## a-(HfO₂)₀.₄₂₂(TiO₂)₀.₃₇₃(Al₂O₃)₀.₁₀₈(Y₂O₃)₀.₀₉₆
ML-r2SCAN with HSE06's shift results
remark: a learned potential made the glass; this method failed a lab check
estimated optical band gap (Tauc): 4.38 eV